Estimates, from a fitted model

Each compound, then its ML-estimated band gap energy [eV]
Li4CeSi2S8: 2.9
Na3YZr3O9: 5.1
EuIr4Si2Ge4: 0.49
K2SiB4O9: 6.8
Y3CuGeTe7: 0.9
Ti0.02Mo0.98S2: 1.8
B0.4Ga0.6As: 1.6
RbSbO2: 3.0
Cs2Pb0.97Ga0.03I5.97: 1.5
InSb0.04P0.96: 1.3
As2Mn2S7: 2.1
BaCa5S6: 4.1
TlScCl4: 4.4
CuH6FeC5S3O: 2.0
In0.02Ga0.98Se: 2.1
KTaSe2O7: 4.5